These calculated values have been blurred a little, so none is exact.

Within approximate HSE06 hybrid DFT, the segregation energy from bulk Si for a substitutional Se impurity (Ge or Si site) at the Ge-on-Si(111) interface (1.95×10¹⁴ atoms/cm²) comes to about 0.0 eV.
The table lists the approximate HSE06 hybrid DFT Ec − ε(−/2−) for boron on the nitrogen site next to a carbon-for-nitrogen substitution in h-BN as about 1.37 eV.
What does approximate PBE0 give for the pairing energy for (N_{O}–N_{O})[3+] formed from N_{O}[0] + N_{O}[3+] (positive if bound) of a nitrogen-for-oxygen substitution next to a nitrogen-for-oxygen substitution in rhombohedral AlLaO3? 3.80 eV.
With exchange and correlation described by approximate HSE06 hybrid DFT, the pairing energy for neutral defects (positive if bound) for C on Si's site next to F on O's site in alpha-quartz SiO2 (P3221) (remark: the host may rearrange around F_O(0)) is 2.4 eV.
The value we adopt for the approximate HSE06 hybrid DFT pairing energy for neutral defects (positive if bound) of a calcium-for-hafnium substitution next to a silicon-for-hafnium substitution in monoclinic HfO2 (remark: the host may rearrange around Ca_Hf–Si_Hf(0); the host may rearrange around Ca_Hf(0)) is 1.72 eV.
Approximate r2SCAN meta-GGA | N on O's site next to a vacancy of O in hexagonal La2O3 (P-3m1) (remark: the host may rearrange around N_O(+2); a level of N_O–v_O may be missing) | pairing energy for (N_{O}–V_{O})[4+] formed from N_{O}[2+] + V_{O}[2+] (positive if bound) | -0.2 eV
As for Ga migration by the vacancy mechanism in Al2O3 (C2/m, θ-phase, on Al's site, paired with a vacancy of Al, charge -3), the energy of the highest-lying transition state in which the impurity atom moves with approximate HSE06 hybrid DFT comes out at about 2.43 eV.
As for the calcium–vacancy pair moving on the zinc sublattice in ZnO (q = -2), the energy of the highest-lying transition state in which the impurity atom moves with approximate HSE06 hybrid DFT comes out at 0.58 eV.
The pairing energy for (W_{Hf}–V_{O})[2+] formed from W_{Hf}[0] + V_{O}[2+] (positive if bound) that approximate HSE06 hybrid DFT assigns to W on Hf's site next to a vacancy of O in HfZrO4 (Pc, an ordered alloy) is about 0.9 eV.
Question: For substitutional aluminum next to substitutional boron in C (Fd-3m), what is the lowest obtained energy ΔE_min at 2.52 Å defect spacing and charge -2, measured from the closest-pair configuration in approximate r2SCAN meta-GGA? Answer: -2.09 eV.
